Learned estimates of DFT results for possibly hypothetical materials (not calculations):

With ML-HSE, we obtain for amorphous Si37Y33Al27Ti3 oxynitride with 30% N (remark: a learned potential made the glass) an estimated energy gap including band tails of 3.98 eV.
With ML-HSE, we obtain for amorphous Si0.55Al0.33Y0.12O1.78 (remark: a learned potential made the glass) an estimated energy gap including band tails of 5.77 eV.
Calculations on amorphous As0.6S0.27Se0.13 with ML-HSE (remark: a learned potential made the glass) yield an estimated Eg (without band tails) of 2.13 eV.
Calculations on amorphous Al0.72Ti0.19Si0.09O1.64 with ML-HSE (remark: a learned potential made the glass) yield an estimated energy gap including band tails of 4.47 eV.
With ML-r²SCAN, we obtain for amorphous silicon titanium oxynitride (Si0.56Ti0.44O1.43N0.38) (remark: a learned potential made the glass) an estimated energy gap including band tails of 2.12 eV.
With ML-r²SCAN, we obtain for amorphous Al80Ti13Si7 oxide (remark: a learned potential made the glass) an estimated energy gap including band tails of 3.19 eV.
Calculations on amorphous zinc silicon strontium oxynitride (Zn0.46Si0.44Sr0.1O0.994N0.297) with ML-HSE (remark: a learned potential made the glass) yield an estimated energy gap including band tails of 3.74 eV.
Calculations on amorphous Al0.44Mg0.32Ta0.24O1.58 with ML-HSE (remark: a learned potential made the glass) yield an estimated energy gap including band tails of 5.12 eV.